{"compound": "Sn (110) deposited on Lu₂O₃ (100)", "method": "ML-r2SCAN+rVV10", "remark": "this method failed a lab check", "work of separation [J/m²]": 1.26}
{"compound": "SrZn₂P₂ (0001) deposited on Ba₃P₂O₈ (01-15)", "method": "ML-r2SCAN+rVV10", "remark": "this method failed a lab check", "work of separation [J/m²]": 0.71}
{"compound": "Pm-3m K3OI(100) on P4/nmm ThOS(001)", "method": "ML-r2SCAN+rVV10", "remark": "this method failed a lab check", "work of separation [J/m²]": 0.99}
{"compound": "P63mc BeO(10-10) on Pm-3m BaSnO3(110), fit 2", "method": "ML-r2SCAN+rVV10", "remark": "this method failed a lab check", "work of separation [J/m²]": 1.28}